compound & symmetry & method & result \\
\hline
ZrHfCa$_{2}$Si$_{2}$O$_{8}$ & Fm-3m, cubic & ML-hybrid DFT (HSE06) & high-frequency dielectric constant 4.7 \\
tristrontium magnesium disilicate & C2/c, monoclinic & ML-DFT (r2SCAN) & high-frequency dielectric constant 3.0 \\
KNiGa2(PO4)3·2H2O & C2/c & ML-r2SCAN+U and HSE06 & high-frequency dielectric constant 2.6 \\
CsTl3Mn4S6 & Ima2 & ML-DFT (r2SCAN) & r2SCAN electronic dielectric constant 6.7 \\
CaCo$_{3}$V$_{4}$O$_{14}$ & P2$_{1}$/c, monoclinic & ML-hybrid DFT (HSE06) & high-frequency dielectric constant 4.2 \\
MgLiSbO$_{4}$ & Imma, orthorhombic & ML-DFT (r2SCAN) & high-frequency dielectric constant 3.2 \\
NaSiB$_{3}$O$_{7}$ & P2$_{1}$/c, monoclinic & ML-hybrid DFT (HSE06) & high-frequency dielectric constant 2.4 \\
SrMgSi2O6 & Pmn21 & ML-DFT (r2SCAN) & high-frequency dielectric constant 2.7 \\
Zn$_{3}$Sr$_{2}$F$_{10}$ & C2/m, monoclinic & ML-hybrid DFT (HSE06) & high-frequency dielectric constant 2.2 \\
ZnBaSiS$_{4}$ & Fdd2, orthorhombic & ML-hybrid DFT (HSE06) & high-frequency dielectric constant 4.4 \\
Zn2Be2TeSe3 & Pc & ML-DFT (r2SCAN) & high-frequency dielectric constant 6.3 \\
Ni$_{8}$Cr$_{7}$AlLi$_{8}$F$_{48}$ & C2, monoclinic & ML-r2SCAN+U and HSE06 & high-frequency dielectric constant 2.3 \\
BiAlGeO5 & C2/c & ML-hybrid DFT (HSE06) & high-frequency dielectric constant 4.2 \\
FeGa$_{2}$O$_{4}$ & P4$_{3}$22, tetragonal & ML-hybrid DFT (HSE06) & high-frequency dielectric constant 3.9 \\
NiMn$_{3}$CaRb$_{2}$O$_{6}$ & P2$_{1}$/c, monoclinic & ML-r2SCAN+U+rVV10 and HSE06 & high-frequency dielectric constant 3.5 \\
Al$_{4}$Si$_{3}$O$_{12}$ & Cmcm, orthorhombic & ML-r2SCANh & high-frequency dielectric constant 2.7 \\
TiZnSiO$_{5}$ & C2/c, monoclinic & ML-HSE06, on the structure from r2SCAN+U & high-frequency dielectric constant 4.0 \\
K5Bi4SbSe2S8 & R-3m & ML-DFT (r2SCAN) & r2SCAN electronic dielectric constant 8.0 \\
Zn$_{2}$Sc$_{2}$SrS$_{6}$ & P-1, triclinic & ML-DFT (r2SCAN) & r2SCAN electronic dielectric constant 5.9 \\
Ca$_{5}$TeS$_{4}$ & Immm, orthorhombic & ML-r2SCAN and r2SCAN+rVV10 & high-frequency dielectric constant 4.9 \\
Hg2BeTe3 & Cc & ML-DFT (r2SCAN) & r2SCAN electronic dielectric constant 11 \\
Ba$_{2}$GeTe$_{3}$Cl$_{2}$ & P-1, triclinic & ML-hybrid DFT (HSE06) & high-frequency dielectric constant 5.6 \\
ZnCa$_{2}$BaS$_{4}$ & Cmcm, orthorhombic & ML-DFT (r2SCAN) & r2SCAN electronic dielectric constant 4.8 \\
Cs3InSb2Te2S4 & P-3m1 & ML-DFT (r2SCAN) & high-frequency dielectric constant 8 \\